This document contains no calculations or measurements, only machine-learned estimates of what each named method would give. Some random noise has been added.

If you need the neutral complex binding energy for the Au-on-Si substitution and substitutional Re on the Si site side by side in SiGe, ordered as zinc blende (the real alloy is random), ML-estimated HSE06 gives 0.44 eV.
For a system consisting of a single N interstitial adjacent to one Nb atom in place of a host Si atom in SiGe, ordered as zinc blende (the real alloy is random) (remark: all defects neutral), the ML-estimated HSE06 pairwise binding energy is 2.5 eV.
We consider germanium containing the C interstitial and Ag substituting for Ge as nearest neighbours (remark: all defects neutral), for which the ML-estimated HSE06 pairwise binding energy is about 1.30 eV.
The short answer is that the ML-estimated HSE06 complex binding energy (sum of the two neutral formation energies minus that of the neutral pair) for SiGe, ordered as zinc blende (the real alloy is random) containing the F-on-Ge substitution and the Zn_Ge substitutional defect as nearest neighbours is 1.21 eV.
Within ML-estimated HSE06, the pair dissociation energy (energy needed to split the neutral pair into isolated neutral defects) for a defect pair in SiGe (F-43m) with a single Ag atom replacing Ge next to a single Pt interstitial comes to about 1.53 eV.
Evaluating the neutral complex binding energy for the 1NN complex of the Bi-on-Ge substitution with the Ga_Si substitutional defect in SiGe, ordered as zinc blende (the real alloy is random) with ML-estimated HSE06 gives 1.4 eV.
Method: ML-estimated HSE06; property: neutral-pair binding energy; structure: SiGe containing an interstitial Na atom and Hf on the Si sublattice as nearest neighbours; value: 0.96 eV.
Note on a defect pair in SiGe (F-43m) with Mg on the Si sublattice next to an extra O atom between lattice sites: neutral-pair binding energy with ML-estimated HSE06 is 0.7 eV.
This section concerns the nearest-neighbour configuration of Co at an interstitial site and interstitial O in SiGe (F-43m), whose association energy (energy released on pairing, with all species neutral) in ML-estimated HSE06 is about 0.84 eV.
The ML-estimated HSE06 number for the binding energy (separated minus paired, all defects neutral) of a single Zn atom replacing Si directly beside Pt on the Si sublattice in silicon is 0.8 eV.
With ML-estimated HSE06, the total binding energy (fully separated minus clustered, neutral charge states throughout) for a vacancy with two Ga on neighbouring lattice sites in Si is about 3.0 eV.
For germanium containing an extra Ni atom between lattice sites attached to a complex of one vacancy and two Si on adjoining lattice sites, ML-estimated HSE06 gives the neutral-interstitial binding energy as 3.5 eV.
For the Ru_Si substitutional defect in the first coordination shell of a single Sr atom replacing Si in silicon (remark: all defects neutral), the defect-pair binding energy expected from ML-estimated HSE06 is 2.4 eV.
The ML-estimated HSE06 value of the neutral-pair binding energy for a pair of adjacent defects in SiGe comprising the Al-on-Si substitution and Au at an interstitial site is 1.0 eV.
The ML-estimated HSE06 result for the neutral complex binding energy of As on the Si sublattice and the Li-on-Ge substitution in adjacent positions in the SiGe, ordered as zinc blende (the real alloy is random) lattice is 2.1 eV.
Result for W at an interstitial site immediately neighbouring interstitial Zn in Ge (Fd-3m), ML-estimated HSE06 level, neutral-pair binding energy: about 1.1 eV.
The value we adopt for the ML-estimated HSE06 binding energy (separated minus paired, all defects neutral) of the nearest-neighbour pair of C occupying one Si site and the Al-on-Ge substitution in SiGe (F-43m) is 0.7 eV.
